| formula | theory | remark | interfacial cleavage energy [J/m2] |
|---|---|---|---|
| TiN (001) on Ga-terminated Ti2GaC (0001) | ML-r²SCAN+rVV10 | this method failed a lab check | 1.57 |